ML-PBEsol gives a Sc3ZrN(10-14) slab (R3m) a γ_surf of 1.52 J/m^2.